Machine-learning estimates, not calculations

When P63/mmc Ti3SiC2(10-12) on P-4m2 CdZnTe2(112) [zincblende (110)] is calculated with ML-predicted r2SCAN+rVV10 (remark: this method failed a lab check: work of separation), the interface separation energy is 1.13 J/m².
When SrAg5(0001) covered by LaPd3(111) is calculated with ML-predicted r2SCAN+rVV10, the interface separation energy is 2.19 J/m².
When Fmmm Cs2P3(001) on C2/m HgCdO2(11-1) is calculated with ML-predicted r2SCAN+rVV10, the interface separation energy is 0.47 J/m².
We ran ML-predicted r2SCAN+rVV10 on bcc W(111) covered by Co2AlSi2(0001) and found that its interface separation energy is 4.43 J/m².
We ran ML-predicted r2SCAN+rVV10 on SnSe(100) (Pnma) covered by CuAl(001) (remark: this method failed a lab check: work of separation) and found that its interface separation energy is 1.13 J/m².
We ran ML-predicted r2SCAN+rVV10 on CaMg2As2(10-11) covered by AlInAs2(001) [zincblende (100)] and found that its interface separation energy is 0.8 J/m².
When InBO3(10-11) covered by Cu3Sn(100) is calculated with ML-predicted r2SCAN+rVV10 (remark: this method failed a lab check: work of separation), the interface separation energy is 0.97 J/m².
When Ta2C(0001) covered by Ga(010) is calculated with ML-predicted r2SCAN+rVV10 (remark: this method has passed no lab check, and failed one on pairs that react), the work of interfacial separation per unit area is 3.87 J/m².
We ran ML-predicted r2SCAN+rVV10 on I4/mmm Pt2Si(112) on Fm-3m Pt(100) and found that its interface separation energy is 3.85 J/m².
When P63/mmc Ho(10-11) on Pna21 BeSiN2(010) is calculated with ML-predicted r2SCAN+rVV10 (remark: this method failed a lab check: work of separation), the interface separation energy is 2.72 J/m².
When SnNb2O6(100) covered by Ni2Si(001) is calculated with ML-predicted r2SCAN+rVV10 (remark: this method failed a lab check: work of separation), the interface separation energy is 1.22 J/m².
We ran ML-predicted r2SCAN+rVV10 on Ge(111) covered by ZrC(100) (remark: this method failed a lab check: work of separation) and found that its interface separation energy is 2.09 J/m².
We ran ML-predicted r2SCAN+rVV10 on Sb2Te2Se(0001) covered by NiMnSb(110) (remark: this method failed a lab check: work of separation) and found that its interface separation energy is 0.72 J/m².
We ran ML-predicted r2SCAN+rVV10 on BaGeF6(10-10) covered by BaTe(100) and found that its interface separation energy is 0.35 J/m².
We ran ML-predicted r2SCAN+rVV10 on ScCl3(0001) covered by monoclinic MoO2(100) (remark: this method failed a lab check: work of separation) and found that its interface separation energy is 0.36 J/m².
We ran ML-predicted r2SCAN+rVV10 on TiS3(001) covered by LuPO4(110) and found that its interface separation energy is 0.23 J/m².
When tetragonal GeO2(100) covered by CaO2(001) is calculated with ML-predicted r2SCAN+rVV10, the interface separation energy is 0.44 J/m².
When HfSi2(111) covered by Zr(0001) is calculated with ML-predicted r2SCAN+rVV10 (remark: this method has passed no lab check, and failed one on pairs that react), the work of interfacial separation per unit area is 3.77 J/m².
We ran ML-predicted r2SCAN+rVV10 on Rb2PtC2(10-10) covered by Er(10-10) (remark: this method failed a lab check: work of separation) and found that its interface separation energy is 0.74 J/m².
When Pd5B2(201) covered by Ni3B(010) is calculated with ML-predicted r2SCAN+rVV10, the interface separation energy is 4.32 J/m².
We ran ML-predicted r2SCAN+rVV10 on V2C(110) covered by Al(111) (remark: this method has passed no lab check, and failed one on pairs that react) and found that its work of interfacial separation per unit area is 3.86 J/m².
We ran ML-predicted r2SCAN+rVV10 on I41/amd Mo2N(100) on P6/mmm LaZn5(10-10) and found that its interface separation energy is 2.84 J/m².
When Bi(01-12) covered by Mo2N(001) is calculated with ML-predicted r2SCAN+rVV10, the interface separation energy is 1.68 J/m².
We ran ML-predicted r2SCAN+rVV10 on Co2B(101) covered by Ir2Si(001) and found that its interface separation energy is 4.05 J/m².